# Approximate values from a learned model

RaLi2F8 (space group C2) / ML-r2SCAN / mean electron mass 9.4 m_e
BaCuO3Y (space group P2_1/m) / ML-r2SCAN / mean electron mass 0.93 m_e
F8H2Na2Ru (space group C2/m) / ML-r2SCAN / mean electron mass 36 m_e
AlHf2Pd2Sb (space group I-42d) / ML-r2SCAN / mean electron mass 0.58 m_e
NiO7P2 (space group C2) / ML-r²SCAN+rVV10 / mean electron mass 2.44 m_e
K3RhS6Sc2 (space group C2/m) / ML-r2SCAN / mean electron mass 1.28 m_e
AuLuS9Tm2Y2 (space group P-1) / ML-r2SCAN / mean electron mass 0.97 m_e
BeCdSe2 (space group P-4m2) / ML-r2SCAN / mean electron mass 0.186 m_e
Ca2Cu2F2STe (space group P4mm) / ML-r2SCAN / mean electron mass 0.39 m_e
H4N2NaO6RbS2 (space group P-1) / ML-r2SCAN / mean electron mass 0.55 m_e
Bi2CaHfO6 (space group Pccn) / ML-r²SCAN+rVV10 / mean electron mass 0.59 m_e
Mg2AlTaN4 (space group Pc) / ML-r2SCAN / mean electron mass 1.14 m_e
CrF8Mn2Sr (space group Cmmm) / ML-r²SCAN+U / mean electron mass 0.71 m_e
Pu3H19C20Br2Cl6 (space group Fdd2) / ML-r²SCAN+rVV10 / mean electron mass 28 m_e
RbNbO3 (space group P4mm) / ML-r2SCAN / mean electron mass 0.55 m_e
H3N5O (space group P2_12_12_1) / ML-r²SCAN+rVV10 / mean electron mass 6.6 m_e
Ca3Ti2O6 (space group C2/m) / ML-r2SCAN / mean electron mass 1.54 m_e
Cl8Ga2RbTl (space group R-3) / ML-r²SCAN+rVV10 / mean electron mass 0.75 m_e
AgCsS2Zn (space group Pmmm) / ML-r²SCAN+rVV10 / mean electron mass 0.38 m_e
F25Ge3Mn2Sc5 (space group P-1) / ML-r2SCAN / mean electron mass 11.9 m_e
BaCeO8V2 (space group C2/m) / ML-r2SCAN / mean electron mass 34 m_e
AsAuBa2 (space group R3m) / ML-r²SCAN+rVV10 / mean electron mass 0.41 m_e
AuInS2 (space group Pccm) / ML-r²SCAN+rVV10 / mean electron mass 0.35 m_e
KZn2(TeO3)2(OH)·H2O (space group P-1) / ML-r²SCAN+rVV10 / mean electron mass 2.07 m_e
KBa2FeP2O10 (space group C2/m) / ML-r2SCAN / mean electron mass 10.8 m_e
LiNa2Sb (space group Pmmn) / ML-r²SCAN+rVV10 / mean electron mass 0.202 m_e
AgCl6SbTl2 (space group P2_1/c) / ML-r²SCAN+rVV10 / mean electron mass 0.66 m_e
H29C17SN2O4F (space group P-1) / ML-r²SCAN+rVV10 / mean electron mass 12.3 m_e
Al2Br6I2Pb (space group C2/m) / ML-r²SCAN+rVV10 / mean electron mass 1.22 m_e
PbS4Te (space group C2/m) / ML-r²SCAN+rVV10 / mean electron mass 0.30 m_e
Ba2F6OTi (space group Cc) / ML-r²SCAN+U+rVV10 / mean electron mass 17.0 m_e
Ca4MnO6 (space group R-3c) / ML-r2SCAN / mean electron mass 4.2 m_e